## orthorhombic V4SiC2 (Cmcm)
ML-r²SCAN, quasi-harmonic to first order results
average linear CTE at 300 K (r2SCAN): 6.6 ×10⁻⁶ K⁻¹

## tetragonal B2Se (P4/nmm)
ML-r²SCAN+rVV10 results
average linear thermal expansion coefficient at 300 K: 6.9 ×10⁻⁶ K⁻¹

## monoclinic HgS (C2/m)
ML-r²SCAN results
average linear thermal expansion coefficient at 300 K: 19.3 ×10⁻⁶ K⁻¹

## hexagonal Na4Li8Ta9Sb3O36 (P-6)
ML-r²SCAN results
average linear thermal expansion coefficient at 300 K: 9.7 ×10⁻⁶ K⁻¹

## V5C3N2 (R-3m)
ML-r²SCAN, quasi-harmonic to first order results
average linear CTE at 300 K (r2SCAN): 6.9 ×10⁻⁶ K⁻¹

## trigonal LaVC (P3m1)
ML-r²SCAN, quasi-harmonic to first order results
average linear CTE at 300 K (r2SCAN): 6.7 ×10⁻⁶ K⁻¹

## monoclinic PbCu2O3 (C2/c)
ML-r²SCAN, quasi-harmonic to first order results
average linear CTE at 300 K (r2SCAN): 8.3 ×10⁻⁶ K⁻¹

## cubic Ac2Hf2O7 (Fd-3m)
ML-r²SCAN, quasi-harmonic to first order results
average linear CTE at 300 K (r2SCAN): 8.5 ×10⁻⁶ K⁻¹